Formula & Space group & Case & Method & Remark & Result \\
\hline
C$_{2}$Na$_{8}$Br$_{3}$VNO & P$\bar{1}$ & - & ML-r2SCAN+rVV10 & - & hole mass 17.7 m_e \\
CdCu$_{2}$SiSe$_{4}$ & Pmn2$_{1}$ & point defect In$_\text{Cd}$ & ML-DD-RSH-CAM & further charges may be stable & transition level above valence band (+1/0) 1.80 eV \\
a-Si$_{0.9}$Y$_{0.05}$Ta$_{0.05}$O$_{1.43}$N$_{0.38}$ & - & - & an ML model of a learned potential & - & density 2.86 g/cm³ \\
VPrSb$_{4}$ & Cm & - & ML-DFT (r2SCAN) & - & bulk modulus 62 GPa \\
Mn$_{2}$SnO$_{6}$ & C2/c & - & ML-DFT (r2SCAN) & - & mean lattice thermal conductivity with one isotope of each element at 300 K by the Boltzmann equation in r2SCAN 19.7 W/(m K) \\
CuS in bilayer form & - & - & ML-r2SCAN+rVV10 & this method failed a lab check & work of separation 0.382 J/m² \\
bilayer PdSeS & - & - & ML-r2SCAN+rVV10 & this method failed a lab check & work of separation 0.413 J/m² \\
Fm$\bar{3}$m LaN (100) with a P6$_{3}$/mmc MoSe$_{2}$ (0001) overlayer & - & - & ML-r2SCAN+rVV10 with HSE06 band edges & - & valence offset (film less substrate) -0.64 eV \\
Gd3NpO4Br4 & Amm2 & - & ML-r2SCAN+rVV10, without spin-orbit coupling, over all directions & - & mean electron effective mass 6.6 m_e \\
RhMnSe & P$\bar{6}$2m & interchange of one Mn atom and one Rh atom, charge: 0 & ML-DFT (r2SCAN) & - & energy to exchange two nearby atoms 0.60 eV \\
ZnCu$_{2}$SiS$_{4}$ & I$\bar{4}$2m & point defect Al$_\text{Zn}$ & ML-hybrid DFT (HSE06) & further charges may be stable & transition level above valence band (+1/0) 2.35 eV \\
ZnMoO4 & P2/c & - & ML-r2SCANh & - & formation energy -1.98 eV/atom \\
amorphous Zr$_{68}$Sb$_{32}$ alloy (at.%) & - & - & ML-r2SCAN+rVV10 & a learned potential made the glass & density 6.71 g/cm³ \\
Im$\bar{3}$m Li (100) contact to Pm$\bar{3}$m ScF$_{3}$ (110) & - & - & ML-r2SCAN+rVV10 with HSE06 band edges & this method failed a lab check & electron barrier 0.97 eV \\
Pm$\bar{3}$m YZn (110) contact to Fm$\bar{3}$m BaO (100), fit 2 & - & - & ML-r2SCAN+rVV10 with HSE06 band edges & this method failed a lab check & electron barrier 0.05 eV \\
Sc (10$\bar{1}$0)/1L-antimonene junction & - & - & ML-r2SCAN+rVV10 & - & unrelaxed work of separation 5.47 J/m² \\
NiCu$_{4}$Th$_{7}$Er$_{7}$Dy & C222 & - & ML-DFT (r2SCAN) & - & plasma frequency 2.44 eV \\
SrAgSb & F-43m & (100) surface & ML-RPBE & - & adsorption energy of OOH by RPBE 2.78 eV \\
AgSc$_{5}$Te$_{4}$Se$_{4}$ & F$\bar{4}$3m & - & ML-r2SCAN+rVV10 & - & formation energy -1.50 eV/atom \\
a-La$_{0.6}$Al$_{0.4}$O$_{1.5}$/4H-SiC & - & - & ML-r2SCAN with hybrid band edges & a learned potential made the glass; this method failed a lab check & electron barrier 0.71 eV \\
NpBa$_{3}$AgO$_{6}$ & P$\bar{1}$ & - & ML-DFT (r2SCAN) & - & hole mass 11.4 m_e \\
amorphous Zr79Al17Ti4 oxide & - & - & ML-DFT (r2SCAN) & a learned potential made the glass & static dielectric constant 21.5 \\
HgCdTb$_{8}$S$_{4}$ & R$\bar{3}$m & interchange of one Hg atom and one Tb atom, charge: 0 & ML-DFT (r2SCAN) & - & energy to exchange two nearby atoms 2.65 eV \\
In0.25Ga0.75P/GaAs0.5625P0.4375 on GaP(001) & - & - & ML-HSE06 + SOC & this method failed a lab check & hole barrier from the first layer into the second -0.31 eV \\
Ca5Au6In & I4/mmm & - & ML-DFT (r2SCAN) & - & phonon-limited resistivity at 300 K 29.8 μΩ cm \\
TeO2 & P212121 & F on Te's site, in the growth that favours it most & ML-r2SCAN with HSE06 band edges & further charges may be stable & formation energy with Fermi level in mid gap 2.30 eV \\
Na2AlSi4RhO12 & P-1 & - & ML-DFT (r2SCAN) & - & electronic permittivity 3.01 \\
Hf3ZnC2Bi & C2/m & (001) surface & ML-DFT (r2SCAN) & - & work function 4.21 eV \\
Ba$_{8}$Rb$_{4}$SbAs$_{3}$O$_{4}$ & Pm & - & ML-r2SCAN+rVV10 & - & formation energy -1.73 eV/atom \\
a-SiO$_{2}$/a-HfO$_{2}$ interface with Be–Mg oxide interlayer (cation ratio 50:50, total cation dose 10.9×10¹⁴ cm⁻²) & - & - & ML-DFT (r2SCAN) & a learned potential made the glass; this method failed a lab check; the HfO2 is largely crystalline & threshold shift -0.148 V \\
Al$_{2}$SeF$_{4}$ & P2$_{1}$ & (101)-oriented surface, from the bulk band edges & ML-hybrid DFT (HSE06) & - & ionization energy 8.27 eV \\
Zn$_{4}$Al$_{4}$MgSr & I4/mmm & - & ML-DFT (r2SCAN) & - & estimated band gap 0.00 eV \\